# Learned estimates of DFT results for real and hypothetical materials (not first-principles results)

Within ML-RPBE, the (10-10) surface of SrBe3O4 (P-62c) is found to have a DFT-RPBE adsorption energy E<sub>ads</sub> of H of 0.76 eV. A (103)-oriented surface of gold nickel hydride (Au<sub>2</sub>NiH<sub>2</sub>) (I4/mmm) was studied in ML-RPBE, where its CO adsorption energy (RPBE) equals -0.73 eV. The (100) surface of Ca2La3Co3Si15Ni2 (I4mm) was studied in ML-r2SCAN meta-GGA, where its r2SCAN-calculated chlorine adsorption energy ΔE_Cl equals -2.12 eV. Within ML-RPBE, a (112)-oriented surface of HfPt<sub>6</sub>Al intermetallic (P4/mmm) is found to have a DFT-RPBE adsorption energy E<sub>ads</sub> of H of -0.50 eV. A (010)-oriented surface of manganese aluminum fluoride (MnAl<sub>5</sub>F<sub>18</sub>) (P-1) was studied in ML-RPBE, where its DFT-RPBE adsorption energy E<sub>ads</sub> of H equals -0.44 eV. A (10-12)-oriented surface of Mg<sub>6</sub>NiPd<sub>5</sub> intermetallic (P-3m1) was studied in ML-RPBE, where its DFT-RPBE adsorption energy E<sub>ads</sub> of O equals -0.67 eV. Within ML-r2SCAN meta-GGA, a (001)-oriented surface of hafnium nickel boride (HfNi<sub>2</sub>B<sub>2</sub>) (I4/mmm) is found to have a r2SCAN-calculated hydrogen adsorption energy ΔE_H of -0.81 eV. A (110)-oriented surface of ZnSiP<sub>2</sub> (zinc silicon phosphide) (I-42d) was studied in an ML model of the study of adsorption in HSE06+D4 (starting from r²SCAN+rVV10's structures), where its ΔE_H* (HSE06+D4) equals -0.09 eV. Within ML-r2SCAN meta-GGA, a (10-10)-oriented surface of VNb<sub>2</sub> intermetallic (P6<sub>3</sub>/mmc) is found to have a r2SCAN-calculated fluorine adsorption energy ΔE_F of -2.54 eV. Within ML-r2SCAN meta-GGA, a (100)-oriented Cu<sub>2</sub>YGe<sub>5</sub>Te<sub>8</sub> surface (I4/mmm) is found to have a r2SCAN-calculated hydrogen adsorption energy ΔE_H of -0.10 eV. A (110)-oriented surface of silver indium bismuth sulfide (AgInBiS<sub>3</sub>) (Imm2) was studied in ML-r2SCAN meta-GGA, where its r2SCAN-calculated oxygen adsorption energy ΔE_O equals 1.08 eV. Within ML-r2SCAN meta-GGA, a (001)-oriented surface of Al<sub>2</sub>CO (aluminum monoxycarbide) (I4<sub>1</sub>/a) is found to have a r2SCAN-calculated fluorine adsorption energy ΔE_F of -1.47 eV.